Reminder to self: ML-estimated highest optical mode frequency of Mg2As1.9P0.1O7 = 1045 cm^-1.